{"formula": "EuLi₂O₄Cl", "sg": "P4/mmm, No. 123", "xc": "ML-r2SCAN", "estimated band gap [eV]": 0.0}